Machine-learning estimates, not calculations

We ran ML-predicted r²SCAN+rVV10 on a LaH2(111) [Fm-3m]/MgWO4(010) [P2/c] junction (remark: this method failed a lab check: work of separation) and found that its work of separation is 1 J/m².

We ran ML-predicted r²SCAN+rVV10 on Zr(0001) in contact with B-terminated YB2(0001) (aluminium diboride structure) (remark: this method has passed no lab check, and failed one on pairs that react) and found that its work of separation is 7.6 J/m².

We ran ML-predicted r²SCAN+rVV10 on Pb(001) in contact with VN(001) (rock salt structure) (remark: this method has passed no lab check, and failed one on pairs that react) and found that its work of separation is 0.8 J/m².

When Ce(111) on Ta-ended TaN(0001) (ε-TaN structure) is calculated with ML-predicted r²SCAN+rVV10 (remark: this method has passed no lab check, and failed one on pairs that react), the work of separation is 4 J/m².

When a Cu3Ge(001) [Pmmn]/Pd7Se2(001) [P21/c] junction is calculated with ML-predicted r²SCAN+rVV10, the work of separation is 2.5 J/m².

We ran ML-predicted r²SCAN+rVV10 on a BiVO4(010) [Pbcn]/BaSb2O6(10-11) [P-31m] junction and found that its work of separation is 0.9 J/m².

We ran ML-predicted r²SCAN+rVV10 on Pnma Ir3Si4(100) on I-42d MgGeAs2(100) (remark: this method failed a lab check: work of separation) and found that its work of separation is 2.1 J/m².

When an Al2O3(01-12) [R-3c]/BaTe3(100) [P-421m] junction is calculated with ML-predicted r²SCAN+rVV10, the work of separation is 0.3 J/m².

We ran ML-predicted r²SCAN+rVV10 on a Pd3S(110) [Cmcm]/YbHg(100) [Pm-3m] junction and found that its work of separation is 3.4 J/m².

When Fd-3m LuIr2(110) on P4/mmm NbIr(101) is calculated with ML-predicted r²SCAN+rVV10, the work of separation is 4.3 J/m².

When a LaCd(111) [Pm-3m]/YSi2(10-10) [P6/mmm] junction is calculated with ML-predicted r²SCAN+rVV10, the work of separation is 1.9 J/m².

When a Pd3Te2(110) [Cmcm]/Cu2CdSiSe4(010) [Pmn21] junction is calculated with ML-predicted r²SCAN+rVV10 (remark: this method failed a lab check: work of separation), the work of separation is 0.7 J/m².

When Tl(0001) in contact with MoSi-terminated Mo3Si(001) (A15 structure) is calculated with ML-predicted r²SCAN+rVV10 (remark: this method has passed no lab check, and failed one on pairs that react), the work of separation is 1.6 J/m².

We ran ML-predicted r²SCAN+rVV10 on a Pd(111) [Fm-3m]/RbYS2(10-14) [R-3m] junction (remark: this method failed a lab check: work of separation) and found that its work of separation is 1.3 J/m².

We ran ML-predicted r²SCAN+rVV10 on Pnma IrGe(101) on R-3m RbDyS2(0001) (remark: this method failed a lab check: work of separation) and found that its work of separation is 0.4 J/m².

When a PdCoO2(01-12) [R-3m]/HfRu(100) [Pm-3m] junction is calculated with ML-predicted r²SCAN+rVV10, the work of separation is 4.5 J/m².

We ran ML-predicted r²SCAN+rVV10 on a Rb2Se(110) [Fm-3m]/BaTiO3(11-20) [R3m] junction and found that its work of separation is 0.8 J/m².

We ran ML-predicted r²SCAN+rVV10 on a Bi(01-12) [R-3m]/KErTe2(10-14) [R-3m] junction (remark: this method failed a lab check: work of separation) and found that its work of separation is 0.5 J/m².

We ran ML-predicted r²SCAN+rVV10 on a HfO2(110) [Fm-3m]/Ca3BiN(110) [Pm-3m] junction and found that its work of separation is 1.3 J/m².

When a Sc2O2S(0001) [P63/mmc]/SrZn2P2(0001) [P-3m1] junction is calculated with ML-predicted r²SCAN+rVV10, the work of separation is 0.5 J/m².

When a MnAs(10-10) [P63/mmc]/Fe(100) [Im-3m] junction is calculated with ML-predicted r²SCAN+rVV10, the work of separation is 2.5 J/m².

We ran ML-predicted r²SCAN+rVV10 on a Pt2Si(112) [I4/mmm]/PtCoO2(11-20) [R-3m] junction and found that its work of separation is 2.2 J/m².

When a KYS2(0001) [R-3m]/PrNbO4(22-1) [C2/c] junction is calculated with ML-predicted r²SCAN+rVV10, the work of separation is 0.3 J/m².

When Ir(001) in contact with YTaO4(010) (M′-fergusonite structure) is calculated with ML-predicted r²SCAN+rVV10 (remark: this method failed a lab check: a work of adhesion's change between two substrates), the work of separation is 1.1 J/m².

We ran ML-predicted r²SCAN+rVV10 on an AuZn(110) [Pm-3m]/W5Si3(110) [I4/mcm] junction and found that its work of separation is 3.2 J/m².

We ran ML-predicted r²SCAN+rVV10 on a Pd2Si(11-21) [P-62m]/Hf(10-11) [P63/mmc] junction and found that its work of separation is 4 J/m².

When an Y3Ge5(011) [Fdd2]/ZnGeAs2(100) [I-42d] junction is calculated with ML-predicted r²SCAN+rVV10 (remark: this method failed a lab check: work of separation), the work of separation is 1.6 J/m².

When a HfB2(0001) [P6/mmm]/Nb3B4(001) [Immm] junction is calculated with ML-predicted r²SCAN+rVV10, the work of separation is 5.1 J/m².

When a Ti4O5(100) [I4/m]/VTc(100) [Pm-3m] junction is calculated with ML-predicted r²SCAN+rVV10, the work of separation is 4.1 J/m².

We ran ML-predicted r²SCAN+rVV10 on a ZnGa2O4(100) [Fd-3m]/Ba2ZnN2(001) [I4/mmm] junction and found that its work of separation is 1.9 J/m².

When R-3m RbErS2(0001) on Fdd2 Au2O3(010) is calculated with ML-predicted r²SCAN+rVV10, the work of separation is 0.7 J/m².

When La(001) in contact with Mo-terminated MoB2(0001) (rhombohedral MoB2 structure) is calculated with ML-predicted r²SCAN+rVV10 (remark: this method has passed no lab check, and failed one on pairs that react), the work of separation is 2.8 J/m².